Task: estimate the ML-r2SCAN result for Ti2Ni2InBi (I-42d).
Answer: C11 216 GPa

Task: estimate the ML-r2SCAN+U shifted to the HSE06 gap result for WCuPb2O6 (R-3m).
Answer: refractive index at a wavelength of 589 nm 2.6